Estimates for ideal, clean interfaces

Within ML-predicted r2SCAN+rVV10, NaF(100)/KH(110) is found to have a work of separation of 0.32 J/m².
Within ML-predicted r2SCAN+rVV10, Ba₂ZrS₄(001)/Rb₂SnCl₆(100) is found to have a work of separation of 0.25 J/m².
Within ML-predicted r2SCAN+rVV10, Nb₃Pt(100)/LaRh₂(100) is found to have a work of separation of 4.55 J/m².
Within ML-predicted r2SCAN+rVV10, Ca(100)/HfTe₂(0001) is found to have a work of separation of 1.32 J/m².
LaNbO₄(221̄)/AgScSe₂(101̄0) was studied in ML-predicted r2SCAN+rVV10, where its work of separation equals 1.06 J/m².
cubic CdS(111)A/CaAgAs(101̄0) was studied in ML-predicted r2SCAN+rVV10, where its work of separation equals 1.26 J/m².
Cmcm LaRh(010) on Cmce LaOS(111) was studied in ML-predicted r2SCAN+rVV10 (remark: this method failed a lab check: work of separation), where its work of separation equals 1.75 J/m².
TiAlN₂(110) [rock salt (100)]/LaCd(110) was studied in ML-predicted r2SCAN+rVV10, where its work of separation equals 1.41 J/m².
Within ML-predicted r2SCAN+rVV10, Immm LiC(101) on P63/mmc AgAlO2(10-10) is found to have a work of separation of 0.57 J/m².
Within ML-predicted r2SCAN+rVV10, I4/mmm SrGa4(112) on R-3m KNdS2(10-14) (remark: this method failed a lab check: work of separation) is found to have a work of separation of 0.76 J/m².
Ni(111) on WSi2(001) (molybdenum disilicide structure) was studied in ML-predicted r2SCAN+rVV10 (remark: this method has passed no lab check, and failed one on pairs that react), where its work of separation equals 4.62 J/m².
Within ML-predicted r2SCAN+rVV10, Cu(111)/AlN(101̄0) (wurtzite type) (remark: this method failed its lab check) is found to have a work of separation of 2.09 J/m².